Predictions of a model fitted to DFT for real and hypothetical materials (not simulated directly):

Calculations on the (310) surface of Sc6Al9Fe14Co2 in Fdd2 with ML-r²SCAN yield a surface energy of 1.95 J/m^2.